a-Se67Bi21Ag6Te6 was studied in ML-r²SCAN+rVV10 (remark: a learned potential made the glass), where its formation energy equals -0.07 eV/atom. amorphous Ta80Si12Ti8 oxide was studied in ML-r²SCAN+rVV10 (remark: a learned potential made the glass), where its formation energy equals -3.04 eV/atom. Within ML-r²SCAN+rVV10, amorphous B2O3-doped SiO2 (13 mol% B2O3) (remark: a learned potential made the glass) is found to have a formation energy of -2.88 eV/atom. Within ML-r²SCAN+rVV10, a-Co71H25Si4 (density 2.459 g/cm³) (remark: a learned potential made the glass) is found to have a formation energy of 0.26 eV/atom. Within ML-r²SCAN+rVV10, a-B0.46N0.26C0.16H0.12 (density 1.706 g/cm³) (remark: a learned potential made the glass) is found to have a formation energy of -0.40 eV/atom. a-Mo69H21O10 (density 2.153 g/cm³) was studied in ML-r²SCAN+rVV10 (remark: a learned potential made the glass), where its formation energy equals 0.07 eV/atom. Within ML-r²SCAN+rVV10, amorphous Hf51Te19As16Zr14 oxide (remark: a learned potential made the glass) is found to have a formation energy of -2.85 eV/atom. Within ML-r²SCAN+rVV10, a-Al2O3-SiO2-HfO2 (29 mol% Al2O3 and 25.8 mol% HfO2, balance SiO2) (remark: a learned potential made the glass) is found to have a formation energy of -3.21 eV/atom. Within ML-r²SCAN+rVV10, amorphous S73Pb27 oxide (remark: a learned potential made the glass) is found to have a formation energy of -1.72 eV/atom. Within ML-r²SCAN+rVV10, a-SiO2-Li2O-GeO2 (20.5 mol% Li2O and 8.4 mol% GeO2, balance SiO2) (remark: a learned potential made the glass) is found to have a formation energy of -2.75 eV/atom. Within ML-r²SCAN+rVV10, a-Al2O3-SiO2-TiO2 (32.3 mol% SiO2 and 13.8 mol% TiO2, balance Al2O3) (remark: a learned potential made the glass) is found to have a formation energy of -3.15 eV/atom. amorphous Fe54B29Ta17 alloy was studied in ML-r²SCAN (remark: a learned potential made the glass), where its formation energy equals -0.05 eV/atom. amorphous Ge6Se90Te4 was studied in ML-r²SCAN+rVV10 (remark: a learned potential made the glass), where its formation energy equals 0.05 eV/atom. a-SiO2-BaO-P2O5-TiO2 (33.9 mol% BaO, 5.8 mol% P2O5 and 3.2 mol% TiO2, balance SiO2) was studied in ML-r²SCAN+rVV10 (remark: a learned potential made the glass), where its formation energy equals -3.07 eV/atom. Within ML-r²SCAN+rVV10, a-Se56Te35Ge9 (remark: a learned potential made the glass) is found to have a formation energy of 0.02 eV/atom. amorphous Fe49Ni36Zr15 was studied in ML-r²SCAN (remark: a learned potential made the glass), where its formation energy equals -0.04 eV/atom.